Predictions of a model fitted to DFT for possibly hypothetical materials (not simulated directly):

ML-HSE gives FrBaCl3 in R3c an estimated VBM–CBM gap of 6.21 eV.
ML-r²SCAN predicts that Cu solute in Rh at 850 K has a Gibbs energy of GB segregation of -0.24 eV.